Estimated by a model fitted to DFT

surrogate HSE06 run on α-alumina (space group R-3c, no. 167), Ta_Al-Cu_i complex finished: pairing energy ((Ta_Al-Cu_i)^4+ formed from Ta_Al^2+ + Cu_i^2+, energy released on pairing) = -1.32 eV
ML-HSE06 run on cubic indium oxide, Ga_In-Se_O complex finished: pairing energy (Fermi level at the host's own trapped hole's level, energy released on pairing) = 0.87 eV
surrogate HSE06 run on monoclinic HfO2 (space group P21/c), interstitial Li next to interstitial N finished: pairing energy ((Li_i-N_i)^4+ formed from Li_i^+ + N_i^3+, energy released on pairing) = -0.15 eV
ML-HSE06 run on 2H-WS2 (space group P63/mmc), Hf on W's site next to O on S's site finished: pairing energy ((Hf_W-O_S)^- formed from Hf_W^- + O_S^0, energy released on pairing) = 0.55 eV
ML-estimated HSE06 run on α-quartz germanium dioxide (space group P3_121, no. 152), Sc_Ge-Ti_Ge complex finished: pairing energy ((Sc_Ge-Ti_Ge)^- formed from Sc_Ge^- + Ti_Ge^0, energy released on pairing) = 0.09 eV
ML-predicted HSE06 run on beta-silicon nitride, Na_Si-Vac_Si complex finished: pairing energy (neutral defects, energy released on pairing) = 3.13 eV
ML-predicted HSE06 run on HZO (space group Pc, no. 7), Se_O-Y_Zr complex, an ordered alloy finished: pairing energy ((Se_O-Y_Zr)^3+ formed from Se_O^4+ + Y_Zr^-, energy released on pairing) = 0.89 eV
ML-HSE06 run on cassiterite (tin dioxide), Na_Sn-Sb_Sn complex finished: pairing energy (Fermi energy at the valence band edge, energy released on pairing) = 0 eV
ML-predicted HSE06 run on C-type yttrium oxide, Sn_Y-Vac_Y complex finished: pairing energy (neutral defects, energy released on pairing) = 3.37 eV
ML-estimated HSE06 run on zinc blende gallium arsenide (space group F-43m, no. 216), Vac_As-Mn_i complex finished: pairing energy ((Vac_As-Mn_i)^- formed from Vac_As^- + Mn_i^0, energy released on pairing) = 1.49 eV
ML-predicted HSE06 run on 4H-silicon carbide (space group P6_3mc, no. 186), C_Si-Li_i complex finished: pairing energy ((C_Si-Li_i)^- formed from C_Si^0 + Li_i^-, energy released on pairing) = 1.36 eV
surrogate HSE06 run on diamond cubic silicon, Sb_Si-Cr_i complex finished: pairing energy ((Sb_Si-Cr_i)^2+ formed from Sb_Si^+ + Cr_i^+, energy released on pairing) = -0.36 eV
ML-predicted HSE06 run on alpha-quartz SiO2 (space group P3221), As on Si's site next to Zn on Si's site finished: pairing energy ((As_Si-Zn_Si)^- formed from As_Si^+ + Zn_Si^2-, energy released on pairing) = 2.43 eV
surrogate HSE06 run on β-Ga2O3 (space group C2/m), Cd on Ga's site next to Fe on Ga's site finished: pairing energy ((Cd_Ga-Fe_Ga)^+ formed from Cd_Ga^0 + Fe_Ga^+, energy released on pairing) = 0.4 eV
ML-estimated HSE06 run on InGaZnO4 (space group P2/m), Hf on Ga's site next to interstitial O, an ordered alloy finished: pairing energy (neutral defects, energy released on pairing) = 0.69 eV
ML-HSE06 run on α-gallium nitride, Y_Ga-F_i complex finished: pairing energy ((Y_Ga-F_i)^0 formed from Y_Ga^0 + F_i^0, energy released on pairing) = 0.71 eV